ML-r²SCAN gives PdInSn (F$\bar{4}$3m, no. 216) a lowest plasmon energy of 13 eV.